Machine-learning estimates, not calculations

{"formula": "quartz-type GeO2", "case": "C_O-C_O complex", "xc": "ML-estimated HSE06", "E_B (neutral) [eV]": 3.61}
{"formula": "2H-MoS2", "sg": "P63/mmc", "case": "scandium on the molybdenum site paired with silicon on the sulfur site", "xc": "ML-predicted HSE06", "fixed-charge binding energy for Sc_Mo(-1) + Si_S(0) + 2 h⁺ → Sc_Mo–Si_S(+1) [eV]": 0.83}
{"formula": "zinc-blende SiGe", "sg": "F-43m", "case": "S_Ge substitutional defect and interstitial Ni on neighbouring sites, an ordered alloy", "xc": "estimated HSE06", "binding energy of the complex formed via S_Ge(+2) + Ni_i(0) → S_Ge–Ni_i(+2) [eV]": 0.13}
{"formula": "diamond (C)", "case": "extra, interstitial beryllium atom beside sulfur at a carbon site", "xc": "ML-estimated HSE06", "complex binding energy, S_C(+1) + Be_i(0) → S_C–Be_i(+1) [eV]": 1.24}
{"formula": "wurtzite GaN", "case": "single F interstitial with an extra Li atom between lattice sites as its nearest neighbour", "xc": "ML-HSE06", "energy released by the reaction F_i(-1) + Li_i(+1) → F_i–Li_i(0) [eV]": 0.91}
{"formula": "zinc-blende BAs", "case": "Si_As-Cr_i complex", "xc": "ML-estimated HSE06", "stabilization energy of the pair in Si_As(-1) + Cr_i(+1) → Si_As–Cr_i(0) [eV]": 0.82}
{"formula": "β-Si3N4", "case": "Ag on Si's site next to interstitial H", "xc": "ML-estimated HSE06", "equilibrium binding energy at the valence band's top [eV]": 0.65}
{"formula": "InGaZnO4", "sg": "P2/m", "case": "Cr interstitial in the first coordination shell of Li at a site normally held by Zn, an ordered alloy", "xc": "surrogate HSE06", "pair binding energy at total charge +2 [eV]": 1.89}